Estimates, from a fitted model

For each compound: ML-estimated highest Γ-point phonon frequency [meV]; ML-estimated formation enthalpy [eV/atom]; ML-estimated bulk modulus K [gigapascals]
CrRbCs₂C₆N₆ | 260 -0.20 19.5
CoP0.95As0.05 | 55 -0.55 182
CrPH | 190 -0.33 71
Pn3̄m SrSn₂N₂ | 68 -0.43 48.4
Cr₂Mn₂O₅ | 78 -2.27 191
Tl₂Mo₅C₂ | 86 0.04 179
BaMn2Fe2Cu2Se9 | 35 -0.67 43.3
OH₄CSBr | 400 -0.41 10.4
Gd6IN3O4 | 83 -2.81 103